formula, symmetry, case, functional, remark, result
ordered LaTe0.2S0.8, "Immm, orthorhombic", -, ML-r2SCAN+rVV10, -, predicted bandgap 0.00 eV
amorphous 44.6HfO2·20.5Al2O3·34.9SiO2, -, -, ML-r2SCAN+rVV10, a learned potential made the glass, gravimetric density 5.40 g/cm3
Ti3Ir4Al, "I4/mmm, tetragonal", -, ML-DFT-r2SCAN, -, unscreened plasma frequency 4.11 eV
monolayer MoS2 on Sb(01-12), -, -, ML-r2SCAN+rVV10 with HSE06 band edges, this method failed a lab check, electron Schottky barrier 0.33 eV
"NaSbO3/CaZr0.25Sn0.75O3 interface, coherently strained to (001)-oriented SrHfO3", -, -, an ML model of a dielectric-dependent hybrid + spin-orbit coupling, this method failed a lab check, VBM of NaSbO3 relative to CaZr0.25Sn0.75O3 0.21 eV
AuMo deposited on amorphous HfO2, -, -, ML-DFT-r2SCAN, a learned potential made the glass, unrelaxed W_sep 1.20 J/m²
orthorhombic CaGe2O5, -, "(100) slab, from the bulk band edges", ML-DFT-r2SCAN, -, ionization energy 7.47 eV
Ca4P6O19, "P-1, triclinic", N replacing O, ML-r2SCAN with HSE06 band edges, further charges may be stable, (-/0) CTL above the VBM 1.99 eV